Estimates, from a fitted model

# ML-estimated thermal expansion coefficient [10⁻⁶/K]; ML-estimated thermal conductivity [W/mK]
CsTbCdNiS4 16.0 1.0
BaGa3AgSb4 15.0 1.2
Ca4.91Nd0.09P3O12F (P6_3/m) 13.0 2.0
Zr2Bi6O13 9.5 1.1
Sr4YB3O10 9.8 1.6
SiNiO3 10.0 7.1
Ti3Pt0.7Au0.3 (Pm-3n) 10.7 12
Eu3ClO4 11.3 3.8